| crystal | space group | case | functional | result |
|---|---|---|---|---|
| Ba5Zn4 | C2/m | - | ML-r²SCAN | bulk modulus 16 GPa |
| Pt₃Zn on a c-BN(110) substrate | - | - | ML-r²SCAN | interface energy per unit area 3.7 J/m^2 |
| La₂PtZnIn | P2₁/m, #11 | neutral Zn monovacancy (VZn), Zn-rich | ML-r²SCAN | formation energy 1.0 eV |
| ScNbRuZn | I4mm | - | ML-r²SCAN | plasma energy 1.8 eV |